A fitted model's guesses for known or invented materials (not calculations):

ML-r²SCAN+rVV10 with HSE06 band edges predicts that Fm-3m Pt(111) on Fm-3m AgCl(100) (remark: this method failed a lab check) has a Schottky barrier to the conduction band of 1.44 eV.
ML-r²SCAN+rVV10 with HSE06 band edges predicts that I4/mmm TaNi2(112) on I4/mmm Ba4Sb2O(001) (remark: this method failed a lab check) has a Schottky barrier to the conduction band of 0.20 eV.
ML-r²SCAN+rVV10 with HSE06 band edges gives tetragonal YSi₂ (103)/AgCd₂GaS₄ (100) (remark: this method failed a lab check) a Schottky barrier to the conduction band of 0.52 eV.
ML-r²SCAN+rVV10 with HSE06 band edges gives Ho (0001)/ZnO (101̄0) (remark: this method failed a lab check; 4f levels left out) a Schottky barrier to the conduction band of -0.20 eV.
ML-r²SCAN+rVV10 with HSE06 band edges predicts that TaN (101̄1) (P6̄m2)/MgB₄ (001) (remark: this method failed a lab check) has a Schottky barrier to the conduction band of 0.86 eV.
ML-r²SCAN+rVV10 with HSE06 band edges gives Rh (100)/BaMoO₄ (001) (remark: this method failed a lab check) a Schottky barrier to the conduction band of 1.39 eV.
ML-r²SCAN+rVV10 with HSE06 band edges gives ScGe₂ (010)/RuGe (100) (remark: this method failed a lab check) a Schottky barrier to the conduction band of 0.30 eV.
ML-r²SCAN+rVV10 with HSE06 band edges predicts that Ti (0001)/LaSeF (0001) (remark: this method failed a lab check) has a Schottky barrier to the conduction band of -0.14 eV.
ML-r²SCAN+rVV10 with HSE06 band edges predicts that YZn (110)/CaHI (001) (remark: this method failed a lab check) has a Schottky barrier to the conduction band of 0.46 eV.
ML-r²SCAN+rVV10 with HSE06 band edges predicts that Be (0001)/B (101̄1) (remark: this method failed a lab check) has a Schottky barrier to the conduction band of 1.37 eV.
ML-r²SCAN+rVV10 with HSE06 band edges predicts that Cr (100)/ZnAl₂O₄ (100) (remark: this method failed a lab check) has a Schottky barrier to the conduction band of 2.36 eV.
ML-r²SCAN+rVV10 with HSE06 band edges predicts that WP₂ (111)/In₂Ge₂O₇ (010) (remark: this method failed a lab check) has a Schottky barrier to the conduction band of 0.34 eV.
ML-r²SCAN+rVV10 with HSE06 band edges gives P63/mmc Ti2AlN(10-10) on P-3m1 BaMg2Bi2(0001) (remark: this method failed a lab check) a Schottky barrier to the conduction band of 0.36 eV.
ML-r²SCAN+rVV10 with HSE06 band edges predicts that Cu (110)/NaBr (110), lattice match 2 (remark: this method failed a lab check) has a Schottky barrier to the conduction band of 1.79 eV.
ML-r²SCAN+rVV10 with HSE06 band edges gives Fe₃Al (111)/AlInN₂ (100) [wurtzite (11-20)] (remark: this method failed a lab check) a Schottky barrier to the conduction band of 0.58 eV.
ML-r²SCAN+rVV10 with HSE06 band edges gives P21212 Pd7Se4(110) on Fd-3m Y2Ti2O7(110) (remark: this method failed a lab check) a Schottky barrier to the conduction band of 1.35 eV.